Estimates, from a fitted model

# ML-estimated melting point [K]; ML-estimated linear thermal expansion coefficient [10⁻⁶ K⁻¹]
Ag9ScS6 = 1212 17.2
Cs2LaCl5 = 1018 32.1
Cu2CoSb = 1097 16.9
Na2Mo2O7 = 914 20.9
Sc2Zr2O7 = 2439 8.8
PbIn2Se4 = 1093 15.2
cesium tetrabromopalladate(II) [P4/ncc, tetragonal] = 728 40.7
HgSm = 1466 16.1
TaCsAg2Te4 = 965 22.1
SiCu2 = 1082 16.3
CdP [Pbca] = 994 10.6
K10SiSb2S6I8 = 777 36.1
Cd3Te2Cl2 = 908 20.9
Ca2Pt3Pd7 = 1836 10.4
Rb3PrBr6 = 975 34.4
VSn3SeCl9 = 544 23.6
SbCl2N = 390 31.1
Cs3PrBr6 = 1035 34.7
Sm3GaNiO7 = 2115 10.3
Ag2HgGeS4 = 1094 5.5
GdHoBr6 = 998 21.1
EuZnSiS4 = 1395 11.1
Nb3Te5 = 1568 13.8
Rb0.05Cs2.95LaI6 = 919 33.8